According to ML-r2SCAN+rVV10, bilayer ZrTe3 (remark: this method failed a lab check) has a work of separation of 0.376 J/m².
At the ML-r2SCAN+rVV10 level, a stack of two AgS monolayers (remark: this method failed a lab check) shows a work of separation of 0.379 J/m².
At the ML-r2SCAN+rVV10 level, bilayer BiAgTe2S6 (remark: this method failed a lab check) shows a work of separation of 0.389 J/m².
At the ML-r2SCAN+rVV10 level, a stack of two NiCl2O8 monolayers (remark: this method failed a lab check) shows a work of separation of 0.186 J/m².
According to ML-r2SCAN+rVV10, a stack of two SnBi2S4 monolayers (remark: this method failed a lab check) has a work of separation of 0.280 J/m².
According to ML-r2SCAN+rVV10, bilayer Sb2Te2S (remark: this method failed a lab check) has a work of separation of 0.308 J/m².
According to ML-r2SCAN+rVV10, a stack of two Sc2Te5 monolayers (remark: this method failed a lab check) has a work of separation of 0.379 J/m².
According to ML-r2SCAN+rVV10, two-layer NbTe2Cl2 (bulk space group 12) (remark: this method failed a lab check) has a work of separation of 0.247 J/m².